Estimated by a model fitted to DFT

At the ML-HSE06 level, Y on Al's site next to interstitial H in α-Al2O3 shows a binding energy for Y_Al(0) + H_i(-1) → Y_Al–H_i(-1) of 0.45 eV.